Surrogate-model predictions

Task: estimate the estimated HSE06 result for substitutional N on the O site complexed with interstitial vanadium in alpha-quartz silica (space group P3₂21) (remark: shallow levels aren't counted).
Answer: E(-2/-1) - E_VBM 7.74 eV

Q: What does ML-HSE06 give for N_int, q = +1 in HfO2 (space group P21/c) (monoclinic)?
A: The diffusion barrier is 2.54 eV.

Task: estimate the ML-predicted HSE06 result for a complex of N on the O site and a Sb atom occupying a Zr site in m-ZrO2 (remark: shallow levels aren't counted).
Answer: +5/+4 thermodynamic level below the CBM 4.06 eV

Q: What does ML-HSE06 give for a nearest-neighbor pair of Zr in place of one Si atom and P replacing a N atom in beta-Si3N4 (space group P63/m)?
A: The binding energy for P_N(+2) + Zr_Si(0) → P_N–Zr_Si(+2) is 0.92 eV.

Q: What does ML-predicted HSE06 give for one Ag atom in place of a host In atom in the first coordination shell of one C atom in place of a host In atom in c-In2O3 (remark: shallow levels aren't counted)?
A: The position of the +1/0 level above the VBM is 0.97 eV.

Q: What does ML-HSE06 give for Be occupying one Zr site immediately neighbouring Al on the Hf sublattice in HfZrO4 (space group Pc) (an ordered alloy) (remark: shallow levels aren't counted)?
A: The thermodynamic charge transition level (-1/-3) from the valence band is 1.77 eV.

Task: estimate the ML-predicted HSE06 result for a C interstitial paired with a K interstitial in 3C-SiC.
Answer: binding energy (positive if they attract) (C_i(+1) + K_i(+1) → C_i–K_i(+2)) 0 eV

Q: What does estimated HSE06 give for Ge on Ga's site next to interstitial Cu in β-Ga2O3?
A: The E_B (neutral) is 0.77 eV.